crystal & symmetry & theory & lowest plasmon energy ħω_pl [eV] \\
\hline
Sc-Zn-Sn compound ScZn₂Sn & Cmcm, #63 & ML-r2SCAN meta-GGA & 14 \\
Ba₂CaBiO₆ (barium calcium bismuth oxide) & Fm-3m, #225 & ML-r2SCAN meta-GGA & 1 \\
SrCa2HfRh & P4/mmm & ML-r2SCAN meta-GGA & 9 \\
Ca-Ag-Sc compound Ca₂AgSc & R3m, #160 & ML-r²SCAN+rVV10 & 9 \\
Sr₂InAs₂ (strontium indium arsenide) & Cmc2₁, #36 & ML-r²SCAN+rVV10 & 11 \\
Mg-Zn-Sc compound Mg₆Zn₆Sc & Immm, #71 & ML-r2SCAN meta-GGA & 12 \\
Zr₃La₂Si₃In & Amm2, #38 & ML-r2SCAN meta-GGA & 14 \\
V-Zn-Ga-Au compound V₈Zn₄Ga₃Au₉ & Cmmm, #65 & ML-r2SCAN meta-GGA & 13 \\
Ca-Au-In-Al compound CaAuInAl & Amm2, #38 & ML-r2SCAN meta-GGA & 12 \\
La₅Al₄Cu₅Ge₄Pd₃ & P4/mmm, #123 & ML-r2SCAN meta-GGA & 14 \\
Sr-In-Bi compound Sr₃In₂Bi₄ & Pnnm, #58 & ML-r²SCAN+rVV10 & 12 \\
La-Y-In-Al compound La₄YIn₂Al & R-3m, #166 & ML-r2SCAN meta-GGA & 11 \\
Hf-Al-Zn compound Hf₂AlZn₃ & Amm2, #38 & ML-r2SCAN meta-GGA & 16 \\
ZrMoTe₄ (zirconium molybdenum telluride) & C2/m, #12 & ML-r²SCAN+rVV10 & 18 \\
Bi₂SiSe₅ & R-3m, #166 & ML-r²SCAN+rVV10 & 17 \\
Mg-Cu-Ir compound Mg₂CuIr₇ & P-4m2, #115 & ML-r2SCAN meta-GGA & 18 \\
Y₂PtS (yttrium platinum sulfide) & Cmcm, #63 & ML-r2SCAN meta-GGA & 14 \\
BRuW4 & F-43m & ML-r2SCAN meta-GGA & 21 \\
Ba-Sr-Ca compound Ba₆Sr₈Ca & R-3, #148 & ML-r2SCAN meta-GGA & 5 \\
Y-Mg-Pd compound YMgPd₆ & P4/mmm, #123 & ML-r2SCAN meta-GGA & 9 \\
Y₄Se₅ (yttrium selenide) & I4/m, #87 & ML-r²SCAN+rVV10 & 2 \\
Ni5In & P-62m & ML-r2SCAN meta-GGA & 12 \\
Co₆IrGe₄Si₂ & P6/mmm, #191 & ML-r2SCAN meta-GGA & 21 \\
La-Co-Al compound La₃Co₃Al & I4/mmm, #139 & ML-r2SCAN meta-GGA & 12 \\
Bi₇Ba₄Sb₆P₂ & I4/mmm, #139 & ML-r²SCAN+rVV10 & 12 \\
Y₄PSe₃ & R32, #155 & ML-r²SCAN+rVV10 & 2 \\
Rh₁₀Pt₂Ni₃Be₃Mg₁₂ & I-4, #82 & ML-r2SCAN meta-GGA & 16 \\
Sr-Ni-Ag compound SrNi₂Ag₁₀ & Cmcm, #63 & ML-r2SCAN meta-GGA & 7 \\
AgNiSr₂SbAs & P-6m2, #187 & ML-r2SCAN meta-GGA & 12 \\
Sc-Nb-Ni compound ScNb₂Ni₉ & P3m1, #156 & ML-r2SCAN meta-GGA & 12 \\
LaVPtP2 & I-4m2 & ML-r2SCAN meta-GGA & 16 \\
Pt₂V₂Al₄Mn₂Hf & Cmce, #64 & ML-r2SCAN meta-GGA & 18 \\